BAs(110) with a CrO2(110) overlayer / ML-r2SCAN+rVV10 (remark: this method failed a lab check) / work of separation (WoS) 2.18 J/m²
Ag2MoO4(111) with a NiAs(10-10) overlayer / ML-r2SCAN+rVV10 (remark: this method failed a lab check) / work of separation (WoS) 1.05 J/m²
Ag3Sn(100) with an YB6(110) overlayer / ML-r2SCAN+rVV10 (remark: this method failed a lab check) / work of separation (WoS) 1.76 J/m²
SnSe2(0001) with a Ta2C(01-11) overlayer / ML-r2SCAN+rVV10 (remark: this method failed a lab check) / work of separation (WoS) 2.23 J/m²
B6P(0001) with a Zr5Al3C(10-10) overlayer / ML-r2SCAN+rVV10 (remark: this method failed a lab check) / work of separation (WoS) 3.87 J/m²
ZnSiO3(100) with a HgI2(001) overlayer / ML-r2SCAN+rVV10 (remark: this method failed a lab check) / work of separation (WoS) 0.45 J/m²
I-42d AgAlS2(103) on Cmce Ga(001) / ML-r2SCAN+rVV10 (remark: this method failed a lab check) / work of separation (WoS) 1.05 J/m²
CaCl2(100) with a Mg2Sn(111) overlayer / ML-r2SCAN+rVV10 (remark: this method failed a lab check) / work of separation (WoS) 0.33 J/m²
P63/m Si3N4(10-10) on F-43m GaP(100), fit 3 / ML-r2SCAN+rVV10 (remark: this method failed a lab check) / work of separation (WoS) 2.05 J/m²
cubic TaN(100) with an AuI(001) overlayer / ML-r2SCAN+rVV10 (remark: this method failed a lab check) / work of separation (WoS) 0.65 J/m²
IrGe(001) with a BaSnO3(110) overlayer / ML-r2SCAN+rVV10 (remark: this method failed a lab check) / work of separation (WoS) 1.73 J/m²
Pm-3m Ti3AlN(110) on I23 Bi12SiO20(110) / ML-r2SCAN+rVV10 (remark: this method failed a lab check) / work of separation (WoS) 4.26 J/m²
CaH2(011) with a LaCu2(10-10) overlayer / ML-r2SCAN+rVV10 (remark: this method failed a lab check) / work of separation (WoS) 1.49 J/m²
YVO4(100) with an AlB2-type YSi2(11-20) overlayer / ML-r2SCAN+rVV10 (remark: this method failed a lab check) / work of separation (WoS) 0.86 J/m²
FePt(101) with a ZrMo2(111) overlayer / ML-r2SCAN+rVV10 (remark: this method failed a lab check) / work of separation (WoS) 4.74 J/m²
Fm-3m Al(111) on P21/c As2S3(010) / ML-r2SCAN+rVV10 (remark: this method failed a lab check) / work of separation (WoS) 0.55 J/m²